Estimated by a model fitted to DFT

Compound, Method, Remark, Interfacial work of separation [J m⁻²]
hexagonal Cd(0001) on a cubic Mo3Ga(111) substrate, surrogate r2SCAN+rVV10, -, 2.53
tetragonal Ti5Si4(001) on a L12 ScRh3(110) substrate, surrogate r2SCAN+rVV10, -, 5.13
orthorhombic Cu2SnTe3(101) on a C15 MgCu2(111) substrate, surrogate r2SCAN+rVV10, -, 1.55
cubic YPo(100) on a bcc Mo(100) substrate, surrogate r2SCAN+rVV10, -, 2.6
P63/mcm Hf5Ge3(0001) on R-3m KNdTe2(0001), surrogate r2SCAN+rVV10, this method failed a lab check: work of separation, 0.69
cubic Cu3Au(111) on a rhombohedral Ti5Al2C3(0001) substrate, surrogate r2SCAN+rVV10, -, 4.03
orthorhombic Ir2Si(001) on an antifluorite Ir2P(100) substrate, surrogate r2SCAN+rVV10, -, 4.55
rhombohedral MgTiO3(01-12) on a cubic ZrO2(110) substrate, surrogate r2SCAN+rVV10, -, 2.09
antifluorite Ir2P(111) on a cubic Ge(100) substrate, surrogate r2SCAN+rVV10, this method failed a lab check: work of separation, 2.93
Pa-3 PdAs2(110) on P63/mmc C(0001), surrogate r2SCAN+rVV10, -, 0.31
Pnnm PtGe2(010) on Fm-3m PbSe(110), surrogate r2SCAN+rVV10, this method failed a lab check: work of separation, 0.88
I41/amd BaCu2O2(100) on Immm RbO(011), surrogate r2SCAN+rVV10, -, 0.45